## CaCu₆Bi₂ [P4/mmm]
ML-DFT-r2SCAN results
luminous transmittance T_lum for a 10 nm thin film: 30 %

## Ba₁₂Sr₈Ag₂₅Au₁₀ [P4/mmm]
ML-DFT-r2SCAN results
luminous transmittance T_lum for a 10 nm thin film: 42 %

## La₂Rh [Pnma]
ML-DFT-r2SCAN results
luminous transmittance T_lum for a 10 nm thin film: 28 %

## Mo₅LaIr₄ [P4/mmm]
ML-DFT-r2SCAN results
luminous transmittance T_lum for a 10 nm thin film: 13 %

## BaSr₂CaCu [P4/mmm]
ML-DFT-r2SCAN results
luminous transmittance T_lum for a 10 nm thin film: 51 %

## Er₂₅Cu₄Bi₅Ir₆ [I4/mcm]
ML-DFT-r2SCAN results
luminous transmittance T_lum for a 10 nm thin film: 32 %

## Ru2AuZn4 [R-3m]
ML-DFT-r2SCAN results
luminous transmittance T_lum for a 10 nm thin film: 24 %

## Y3AgPt2Sn3 [P-3m1]
ML-DFT-r2SCAN results
luminous transmittance T_lum for a 10 nm thin film: 25 %